{"formula": "CuAgSeP3", "sg": "P21/m", "case": "(10-1) surface, from the bulk band edges", "xc": "ML-DFT (r2SCAN)", "ionization potential [eV]": 5.04}
{"formula": "SrSn2O3 (1 0 -1) surface", "sg": "P2_1/c", "case": "from the bulk band edges", "xc": "ML-hybrid DFT (HSE06)", "ionization potential [eV]": 4.90}
{"formula": "Ba8SrCa7F32 (2 1 3) surface", "sg": "I4/mcm", "case": "from the bulk band edges", "xc": "ML-DFT (r2SCAN)", "ionization potential [eV]": 7.61}
{"formula": "Ba6CeO8", "sg": "Fm-3m", "case": "(111) surface, from the bulk band edges", "xc": "ML-DFT (r2SCAN)", "ionization potential [eV]": 2.53}
{"formula": "YMoB4 (0 1 0) surface", "sg": "Pbam", "case": "from the bulk band edges", "xc": "ML-hybrid DFT (HSE06)", "ionization potential [eV]": 4.54}
{"formula": "SrPaUS6 (11-22) surface", "sg": "P-31c", "case": "from the bulk band edges", "xc": "ML-hybrid DFT (HSE06)", "ionization potential [eV]": 6.55}
{"formula": "SnSiP2O7 (0 1 -1) surface", "sg": "P-1", "case": "from the bulk band edges", "xc": "ML-hybrid DFT (HSE06)", "ionization potential [eV]": 7.42}
{"formula": "SrGa2S4 (1 0 0) surface", "sg": "I422", "case": "from the bulk band edges", "xc": "ML-hybrid DFT (HSE06)", "ionization potential [eV]": 7.19}
{"formula": "KMnScS3 (1 3 0) surface", "sg": "Cmcm", "case": "from the bulk band edges", "xc": "ML-r²SCAN+rVV10", "ionization potential [eV]": 4.65}
{"formula": "HfTiO4 (1 -1 1) surface", "sg": "P-1", "case": "from the bulk band edges", "xc": "ML-hybrid DFT (HSE06)", "ionization potential [eV]": 8.38}
{"formula": "SrHfSiO5", "sg": "C2/c", "case": "(100) surface, from the bulk band edges", "xc": "ML-hybrid DFT (HSE06)", "ionization potential [eV]": 7.54}
{"formula": "Gd6WO12 (11-20) surface", "sg": "R-3", "case": "from the bulk band edges", "xc": "ML-DFT (r2SCAN)", "ionization potential [eV]": 4.07}
{"formula": "PS2 (3 1 -2) surface", "sg": "C2/m", "case": "from the bulk band edges", "xc": "ML-r²SCAN+rVV10", "ionization potential [eV]": 5.46}
{"formula": "SrCaO2 (0 0 1) surface", "sg": "I4_1/amd", "case": "from the bulk band edges", "xc": "ML-hybrid DFT (HSE06)", "ionization potential [eV]": 4.66}
{"formula": "AlTa2O6", "sg": "P42/mnm", "case": "(001) surface, from the bulk band edges", "xc": "ML-hybrid DFT (HSE06)", "ionization potential [eV]": 4.42}
{"formula": "BiAlSe3 (0 0 1) surface", "sg": "Pnma", "case": "from the bulk band edges", "xc": "ML-hybrid DFT (HSE06)", "ionization potential [eV]": 6.04}
{"formula": "RbNiF3", "sg": "Pm-3m", "case": "(110) surface, from the bulk band edges", "xc": "ML-r²SCAN+U", "ionization potential [eV]": 8.19}
{"formula": "Sc2O3 (0 1 0) surface", "sg": "Pna2_1", "case": "from the bulk band edges", "xc": "ML-r²SCAN+U", "ionization potential [eV]": 6.90}
{"formula": "C11H13N5 (0 1 0) surface", "sg": "C2/c", "case": "from the bulk band edges", "xc": "ML-hybrid DFT (HSE06)", "ionization potential [eV]": 5.83}
{"formula": "K3AsO4 (1 0 1) surface", "sg": "Pnma", "case": "from the bulk band edges", "xc": "ML-DFT (r2SCAN)", "ionization potential [eV]": 4.87}
{"formula": "Cs3TiCl6 (1 1 1) surface", "sg": "C2/c", "case": "from the bulk band edges", "xc": "ML-r²SCAN+U+rVV10", "ionization potential [eV]": 4.56}
{"formula": "K2LiLa(BO3)2", "sg": "P21/c", "case": "(010) surface, from the bulk band edges", "xc": "ML-DFT (r2SCAN)", "ionization potential [eV]": 5.36}
{"formula": "KPbVO5 (1 1 0) surface", "sg": "C2/c", "case": "from the bulk band edges", "xc": "ML-hybrid DFT (HSE06)", "ionization potential [eV]": 7.91}
{"formula": "Si15O8N14", "sg": "Cmc21", "case": "(010) surface, from the bulk band edges", "xc": "ML-DFT (r2SCAN)", "ionization potential [eV]": 6.54}